| Compound | Symmetry | Functional | Remark | Result |
|---|---|---|---|---|
| C40-type NbSi$_2$ (0001)–CoAl (110) interface | - | ML-r²SCAN+rVV10 | this method failed a lab check | interfacial work of separation 4.1 J/m2 |
| Ba2Te3O8 | C2/c | ML-r²SCAN+rVV10 | - | m$_h$* 8 m_0 |